Learned estimates of DFT results for possibly hypothetical materials (not simulated directly)

crystal & space group & functional & DOS at the Fermi level [per eV per atom] \\
\hline
Hf4Ag3Pd2 & #12 & ML-DFT (r2SCAN) & 0.56 \\
Zr6Si2P & #189 & ML-DFT (r2SCAN) & 0.29 \\
In6FeMgCa2 & #164 & ML-DFT (r2SCAN) & 0.47 \\
Zn3Ag9Ca & #12 & ML-DFT (r2SCAN) & 0.30 \\
PtMn4Zr & #123 & ML-DFT (r2SCAN) & 0.64 \\
Zn3RhNb12 & #47 & ML-DFT (r2SCAN) & 1.0 \\
In4IrBa & #81 & ML-DFT (r2SCAN) & 0.39 \\
AlOs5Si4 & #146 & ML-DFT (r2SCAN) & 0.44 \\